Surrogate-model predictions

Li on Ga's site next to interstitial N in wurtzite GaN (space group P63mc) was studied in surrogate hybrid DFT (HSE06), where its E_b (positive means attraction) for Fermi level at the conduction band minimum equals 0.46 eV.
The Be_i-Co_i associate in monoclinic HfO2 (space group P21/c) was studied in ML-hybrid DFT (HSE06), where its E_b (positive means attraction) for Be_i (q = 0) + Co_i (q = +1) -> (Be_i–Co_i) (q = +1) equals 0.61 eV.